Estimates for ideal, clean interfaces

With ML-r²SCAN+rVV10, we obtain for tetragonal SnO(001) with a tetragonal Cr5B3(001) overlayer (remark: this method failed a lab check: work of separation) an interface separation energy of 1.9 J/m².